CaOCuSi2 (I-4m2) / ML-r2SCAN / E_form (SOC): -1.19 eV per atom
KAgMnO2 (Cccm) / ML-r2SCAN / Curie–Weiss θ: -584 K
LaMg2Ag2Sn2 (R-3m) / ML-r2SCAN / N(E_F): 0.261 per eV per atom
Mn2PdO4 (Pbam) / ML-r2SCAN + SOC / r²SCAN energy gap with spin-orbit interaction: 0.33 eV
MgPt2Cu (P4/mmm) / ML-r2SCAN / Young's modulus: 180 GPa
ZrCoGe (F-43m) / ML-r2SCAN / magnetization M: 0.214 μB per atom
In2V2O7 (C2/m) / ML-r2SCAN+U / Debye-averaged speed of sound: 3.45 km s⁻¹
Sr2Sc2Si2C (C2/m) / ML-r2SCAN / single-crystal elastic constant C66: 40.7 GPa
SrAgSb3Te8C5 (C222) / ML-HSE06 + SOC / hole density-of-states effective mass: 0.68 m_e
MgSi10Ga2 (Fmmm) / ML-r2SCAN / product of resistivity and electron mean free path along the least favourable axis: 132 ×10⁻¹⁶ Ω m²
Ca9In8Te21 (Fmm2) / ML-r2SCAN+rVV10 and r2SCAN / strongest infrared line wavenumber: 162 cm^-1
Co(10-11) (P6_3/mmc) on Cu2HgSiTe4(110) (I-42m) / ML-r2SCAN+rVV10 with HSE06 band edges (remark: this method failed a lab check) / Φ_Bp: 0.37 eV